Surrogate-model predictions

P6/mmm AlB2(10-11) on I4/mcm CuAl2(110); ML-estimated r2SCAN+rVV10; work of separation 2.08 J/m²
Imma BaAg2(011)/Ccce AuSn4(010) interface; ML-estimated r2SCAN+rVV10; work of separation 1.14 J/m²
CoAl(110) on wolframite-type MgWO4(010); ML-estimated r2SCAN+rVV10 (remark: this method failed a lab check: a work of adhesion's change between two substrates); work of separation 0.83 J/m²
R-3m Ti5Al2C3(0001) on P63/mmc AlTi4N3(0001); ML-estimated r2SCAN+rVV10; work of separation 4.96 J/m²